BeAl<sub>2</sub>O<sub>4</sub>(100) (Pnma) on Ag<sub>2</sub>SiS<sub>3</sub>(001) (P2<sub>1</sub>/c) by ML-r²SCAN+rVV10 (remark: this method failed a lab check) -> work of interfacial separation 1.04 J/m²
glassy 76ZrO<sub>2</sub>–24TiO<sub>2</sub> (mol%) by ML-r2SCAN meta-GGA (remark: a learned potential made the glass) -> total dielectric constant (electronic + ionic) 25.1